1. Lu2NiAl [Fm-3m], (210) surface: ML-r2SCAN meta-GGA γ_surf 1.41 J/m^2
2. 1L WSi2N4/Zn (10-10): ML-r²SCAN+rVV10 unrelaxed work of adhesion 0.35 J/m^2
3. monoclinic NbAl2V3MoS4O22 [C2/m, #12]: ML-r²SCAN+U+rVV10 formation energy from the elements -2.16 eV/atom
4. rhombohedral Ta16CuAu4C8Se8 [R3m, #160]: ML-r2SCAN meta-GGA formation energy from the elements -0.66 eV/atom